Output of a DFT surrogate.

[ML-r2SCAN+U] orthorhombic Ta3Ti4In3Cu3O20 (Pnma, #62): m_h* = 6.6 m_0
[ML-DFT (r2SCAN)] Li4NbO4F (Cc): m_h* = 4.5 m_0